ML estimates for possibly hypothetical materials (not first-principles results)

We ran ML-r²SCAN+rVV10 and r²SCAN on Ca2GaTe2S (space group R3m, rhombohedral) and found that its maximum longitudinal piezoelectric strain constant is 9.8 pC/N.
When V6Bi2B3SbO24 (space group I-4m2) is calculated with ML-DFT (r2SCAN), the maximum longitudinal piezoelectric strain constant is 5.8 pC/N.